Estimated by a model fitted to DFT

According to estimated r²SCAN+rVV10, C2/m Pt3Si(10-1) on R-3m RbLaO2(10-14) (remark: this method failed a lab check: work of separation) has a work of separation per unit area of 1.64 J m⁻². At the estimated r²SCAN+rVV10 level, face-centered cubic Ac(110) on a rhombohedral CuAlO₂(011̄2) substrate (remark: this method failed a lab check: work of separation) shows a work of separation per unit area of 1.02 J m⁻². At the estimated r²SCAN+rVV10 level, K2NiF4-type Ba₂ZrS₄(001) on a sillenite-type Bi₁₂GeO₂₀(100) substrate shows a work of separation per unit area of 0.7 J m⁻². According to estimated r²SCAN+rVV10, cubic HgF₂(111) on a NaCl-type HoN(100) substrate has a work of separation per unit area of 2.02 J m⁻². According to estimated r²SCAN+rVV10, Zr(0001) on top of C40-structured NbSi₂(0001) (remark: this method has passed no lab check, and failed one on pairs that react) has an interface separation energy of 4.2 J m⁻². According to estimated r²SCAN+rVV10, face-centered cubic Pb(100) on a rhombohedral KYS₂(0001) substrate (remark: this method failed a lab check: work of separation) has a work of separation per unit area of 0.24 J m⁻². At the estimated r²SCAN+rVV10 level, Al(111) on top of Zr-terminated orthorhombic perovskite-structured SrZrO₃(010) (remark: this method failed a lab check: a work of adhesion's change between two substrates) shows an interface separation energy of 1.16 J m⁻². According to estimated r²SCAN+rVV10, C49 HfGe₂(001) on an orthorhombic ScGe₂(010) substrate has a work of separation per unit area of 2.25 J m⁻². According to estimated r²SCAN+rVV10, orthorhombic CuSe₂(010) on a pyrochlore Bi₂Ru₂O₇(100) substrate has a work of separation per unit area of 0.74 J m⁻². According to estimated r²SCAN+rVV10, orthorhombic CoGe₂(201) on an orthorhombic CsPbBr₃(010) substrate (remark: this method failed a lab check: work of separation) has a work of separation per unit area of 0.5 J m⁻². According to estimated r²SCAN+rVV10, tetragonal K₂PtCl₄(001) on a tetragonal Cs₂HgO₂(001) substrate has a work of separation per unit area of 0.42 J m⁻². According to estimated r²SCAN+rVV10, hexagonal TaS₂(0001) on an orthorhombic ScGe(001) substrate has a work of separation per unit area of 1.42 J m⁻². According to estimated r²SCAN+rVV10, β-Co(111) on a rhombohedral RbLaO₂(101̄4) substrate (remark: this method failed a lab check: work of separation) has a work of separation per unit area of 0.79 J m⁻². At the estimated r²SCAN+rVV10 level, cubic NbN(100) on a cubic NbO(100) substrate shows a work of separation per unit area of 4.2 J m⁻². At the estimated r²SCAN+rVV10 level, trigonal Mg₄Ta₂O₉(0001) on a corundum-type Mg₄Nb₂O₉(0001) substrate shows a work of separation per unit area of 2.2 J m⁻². According to estimated r²SCAN+rVV10, hexagonal MoTe₂(0001) on a cubic BP(111)B substrate has a work of separation per unit area of 0.4 J m⁻².